ZnS/Ga0.5Al0.5As heterostructure, coherently strained to (110)-oriented GaAs0.25P0.75 by ML-HSE06+SOC (remark: this method failed a lab check) -> electron barrier from the first layer into the second 0.0 eV
Ge0.375Si0.625/Ge0.21875Si0.78125 heterostructure, coherently strained to (001)-oriented Si0.75Ge0.25 by ML-HSE06+SOC (remark: this method failed a lab check) -> electron barrier from the first layer into the second -0.1 eV
Zn0.6875Hg0.3125Se/In0.5625Al0.4375As0.75P0.25 heterostructure, coherently strained to (001)-oriented GaSb by ML-HSE06+SOC (remark: this method failed a lab check) -> electron barrier from the first layer into the second 0.5 eV
In0.1875Al0.125Ga0.6875As0.625P0.375/InP on GaAs(001) by ML-HSE06+SOC (remark: this method failed a lab check) -> electron barrier from the first layer into the second -0.3 eV
Ga0.875In0.125Sb/InP0.5As0.5 heterostructure, coherently strained to (001)-oriented Al0.0625Ga0.9375Sb by ML-HSE06+SOC (remark: this method failed a lab check) -> electron barrier from the first layer into the second -0.6 eV
Ge0.96875Si0.03125/Ge0.59375Si0.40625 heterostructure, coherently strained to (001)-oriented Si0.5Ge0.5 by ML-HSE06+SOC (remark: this method failed a lab check) -> electron barrier from the first layer into the second -0.2 eV
AlP/Ga0.125In0.875Sb heterostructure, coherently strained to (110)-oriented InSb by ML-HSE06+SOC (remark: this method failed a lab check) -> electron barrier from the first layer into the second 0.6 eV
Ga0.9375In0.0625As/In0.25Al0.75As0.5Sb0.5 heterostructure, coherently strained to (001)-oriented InP by ML-HSE06+SOC (remark: this method failed a lab check) -> electron barrier from the first layer into the second 0.8 eV
Al0.3125Ga0.6875As0.75Sb0.25/In0.8125Ga0.1875As0.625P0.375 heterostructure, coherently strained to (001)-oriented Si0.75Ge0.25 by ML-HSE06+SOC (remark: this method failed a lab check) -> electron barrier from the first layer into the second -0.6 eV
GaSb/Ga0.875Al0.125Sb heterostructure, coherently strained to (001)-oriented InP by ML-HSE06+SOC (remark: this method failed a lab check) -> electron barrier from the first layer into the second 0.0 eV
Ga0.0625In0.9375As/Al0.25In0.75As heterostructure, coherently strained to (110)-oriented AlAs0.25Sb0.75 by ML-HSE06+SOC (remark: this method failed a lab check) -> electron barrier from the first layer into the second 0.3 eV
AlAs/ZnSe0.8125S0.1875 heterostructure, coherently strained to (001)-oriented InP by ML-HSE06+SOC (remark: this method failed a lab check) -> electron barrier from the first layer into the second -0.2 eV
Cd0.3125Zn0.6875Se/AlP0.4375As0.5625 heterostructure, coherently strained to (110)-oriented GaAs by ML-HSE06+SOC (remark: this method failed a lab check) -> electron barrier from the first layer into the second 0.3 eV
In0.1875Ga0.8125As0.6875Sb0.3125/CdSe heterostructure, coherently strained to (110)-oriented InAs by ML-HSE06+SOC (remark: this method failed a lab check) -> electron barrier from the first layer into the second 0.1 eV
Ge/InP heterostructure, coherently strained to (110)-oriented GaAs by ML-HSE06+SOC (remark: this method failed a lab check) -> electron barrier from the first layer into the second 0.0 eV
In0.125Al0.75Ga0.125N/Ga0.5Al0.5N heterostructure, coherently strained to (0001)-oriented Al0.25Ga0.75N by ML-HSE06+SOC (remark: this method failed a lab check) -> electron barrier from the first layer into the second 0.1 eV
GaSb0.5As0.5/InP heterostructure, coherently strained to (001)-oriented Si0.75Ge0.25 by ML-HSE06+SOC (remark: this method failed a lab check) -> electron barrier from the first layer into the second -0.3 eV
Al0.0625Ga0.9375As0.125Sb0.875/InP heterostructure, coherently strained to (001)-oriented InP by ML-HSE06+SOC (remark: this method failed a lab check) -> electron barrier from the first layer into the second -0.5 eV
Al0.75In0.25Sb/InAs heterostructure, coherently strained to (001)-oriented GaSb by ML-HSE06+SOC (remark: this method failed a lab check) -> electron barrier from the first layer into the second -1.4 eV
AlSb/Zn0.875Mg0.125S0.125Se0.875 heterostructure, coherently strained to (001)-oriented Al0.3125Ga0.6875As by ML-HSE06+SOC (remark: this method failed a lab check) -> electron barrier from the first layer into the second 0.0 eV
Zn0.8125Cd0.1875S0.1875Se0.8125/Al0.4375In0.5625As heterostructure, coherently strained to (001)-oriented InP by ML-HSE06+SOC (remark: this method failed a lab check) -> electron barrier from the first layer into the second 0.0 eV
Ge0.9375Si0.0625/Sn0.125Ge0.875 heterostructure, coherently strained to (110)-oriented GaAs by ML-HSE06+SOC (remark: this method failed a lab check) -> electron barrier from the first layer into the second -0.2 eV
Al0.625In0.375Sb/Cd0.1875Zn0.8125Te heterostructure, coherently strained to (110)-oriented InAs by ML-HSE06+SOC (remark: this method failed a lab check) -> electron barrier from the first layer into the second 0.1 eV
AlP0.9375As0.0625/In0.375Ga0.625As0.25P0.75 heterostructure, coherently strained to (001)-oriented In0.625Al0.375As by ML-HSE06+SOC (remark: this method failed a lab check) -> electron barrier from the first layer into the second 0.1 eV
MgSe0.875S0.125/Cd0.5625Zn0.4375Se heterostructure, coherently strained to (001)-oriented InP by ML-HSE06+SOC (remark: this method failed a lab check) -> electron barrier from the first layer into the second -1.0 eV
GaAs/Zn0.625Mg0.375Se0.25Te0.75 on InP(001) by ML-HSE06+SOC (remark: this method failed a lab check) -> electron barrier from the first layer into the second 0.9 eV
GaAs/AlAs0.9375P0.0625 on Al0.0625Ga0.9375As0.4375P0.5625(001) by ML-HSE06+SOC (remark: this method failed a lab check) -> electron barrier from the first layer into the second -0.3 eV
Ga0.875In0.125Sb/In0.625Al0.1875Ga0.1875As0.75Sb0.25 heterostructure, coherently strained to (110)-oriented ZnTe by ML-HSE06+SOC (remark: this method failed a lab check) -> electron barrier from the first layer into the second -0.6 eV
CdS0.1875Se0.8125/In0.25Al0.75As0.1875Sb0.8125 on GaSb(001) by ML-HSE06+SOC (remark: this method failed a lab check) -> electron barrier from the first layer into the second 1.2 eV
Si/Ge0.90625Sn0.09375 on InP(110) by ML-HSE06+SOC (remark: this method failed a lab check) -> electron barrier from the first layer into the second 0.1 eV
Ge/Al0.1875Ga0.8125As0.25P0.75 heterostructure, coherently strained to (001)-oriented GaAs by ML-HSE06+SOC (remark: this method failed a lab check) -> electron barrier from the first layer into the second 0.0 eV
Ga0.9375Al0.0625P/Ga0.6875In0.3125P heterostructure, coherently strained to (001)-oriented GaSb by ML-HSE06+SOC (remark: this method failed a lab check) -> electron barrier from the first layer into the second 0.2 eV